Pnma Ir2Si(001) on I4/mcm SrS2(001), fit 3; ML-r2SCAN+rVV10 (remark: this method failed a lab check); work of separation 2.39 J/m²
tetragonal MoO2(001)/rhombohedral MoS2(0001); ML-r2SCAN+rVV10 (remark: this method failed a lab check); work of separation 0.60 J/m²
chalcopyrite AgAlTe2(101)/monoclinic Li3TaO4(010); ML-r2SCAN+rVV10 (remark: this method failed a lab check); work of separation 0.50 J/m²
hexagonal ZnO(11-20)/orthorhombic GdAlO3(001); ML-r2SCAN+rVV10 (remark: this method failed a lab check); work of separation 2.12 J/m²
rhombohedral ZnTiO3(0001)/rhombohedral GeSb2Te4(0001), fit 2; ML-r2SCAN+rVV10 (remark: this method failed a lab check); work of separation 0.45 J/m²
tetragonal Zr2Si(101)/trigonal Te(10-10); ML-r2SCAN+rVV10 (remark: this method failed a lab check); work of separation 2.58 J/m²
trigonal BaSb2O6(11-20)/tetragonal BaSrTi2O6(110) [perovskite (100)]; ML-r2SCAN+rVV10 (remark: this method failed a lab check); work of separation 1.70 J/m²
monoclinic Pt6Si5(001)/hexagonal AgCoO2(0001); ML-r2SCAN+rVV10 (remark: this method failed a lab check); work of separation 2.67 J/m²